{"compound": "amorphous Ti69Mg31 oxide", "method": "ML-r²SCAN+rVV10", "remark": "a learned potential made the glass", "formation energy relative to the pure elements [eV per atom]": -3.24}
{"compound": "hafnium metal (Hf)", "space_group": "P6_3/mmc", "system": "isolated Se impurity", "method": "ML-r2SCAN meta-GGA", "solution energy relative to the elemental solute [eV]": -0.31}
{"compound": "cubic Na2S(110) deposited on trigonal BaMg2Sb2(0001)", "method": "ML-r²SCAN+rVV10", "remark": "this method failed a lab check", "work of separation (WoS) [J/m^2]": 0.74}
{"compound": "CrAg3O4F", "space_group": "P-43m", "method": "ML-r2SCAN meta-GGA", "hole effective mass [m₀]": 1.51}
{"compound": "tungsten(IV) sulfide (WS2)", "space_group": "P6_3/mmc", "system": "W-on-S antisite", "method": "ML-r²SCAN+rVV10 with HSE06 band edges", "remark": "further charges may be stable", "E(0/1−) - E_VBM [eV]": 1.14}
{"compound": "Hg5Gd3(111) slab", "space_group": "Cmcm", "method": "ML-r2SCAN meta-GGA", "DFT-r2SCAN H2O adsorption energy [eV]": -0.88}
{"compound": "C6ON4", "space_group": "P2_1/c", "method": "ML-evGW0", "estimated band-gap energy [eV]": 8.51}
{"compound": "PdSrC2", "space_group": "P4/mmm", "method": "ML-r2SCAN meta-GGA", "estimated band-gap energy [eV]": 0.12}
{"compound": "tin oxalate (SnC2O4)", "space_group": "Pmna", "system": "(001) facet, from the bulk band edges", "method": "ML-r2SCAN meta-GGA", "ionization potential [eV]": 6.39}
{"compound": "InP/In0.3125Al0.6875As0.5625Sb0.4375 heterojunction on a (001) InP substrate", "method": "ML-HSE06 with spin–orbit coupling", "remark": "this method failed a lab check", "barrier height for holes going from InP to In0.3125Al0.6875As0.5625Sb0.4375 [eV]": -0.64}
{"compound": "sodium hexachloroplumbate(IV) (Na2PbCl6)", "space_group": "P321", "system": "(11-20) facet", "method": "ML-r2SCAN meta-GGA", "surface energy [J/m^2]": 0.12}
{"compound": "L12 HfIr3(100) on top of orthorhombic CaNb2O4(010)", "method": "ML-r²SCAN+rVV10 with HSE06 band edges", "remark": "this method failed a lab check", "Schottky barrier height for electrons [eV]": 2.04}